the interface of BiScO3 with BaxPb1−xSnO3 (x = 0.5), strained to AgTaO3 (001) was studied in an ML model of a dielectric-dependent hybrid+SOC (remark: this method failed a lab check), where its conduction band discontinuity ΔEc (positive if higher in Ba0.5Pb0.5SnO3) equals -1.16 eV.
Nb4N5 on Ge (111) was studied in ML-DFT (r2SCAN), where its interface energy equals 1.58 J/m^2.